crystal, symmetry, method, remark, result
amorphous 52.3HfO2·45.1SrO·2.6Sc2O3, -, ML-r²SCAN+rVV10, a learned potential made the glass, formation energy -3.56 eV per atom
MgSnAs2, Pna21, ML-r2SCAN, -, r2SCAN-calculated ε_inf 9.5
Ba2Pd6ZnP, R-3m, ML-r2SCAN, -, bulk modulus 89 GPa
K10Mg3Cd2H10F10, I4/mmm, ML-r2SCAN, -, electron effective mass 0.75 m0